# Predictions of a model fitted to DFT for possibly hypothetical materials

ML-r²SCAN run on Al₂Mg₄Zn (space group Cmcm) finished: plasma energy ħω_p = 5.70 eV
ML-r²SCAN run on Hf₅N₇Na (space group Cmcm), (010) facet finished: ionisation energy = 3.21 eV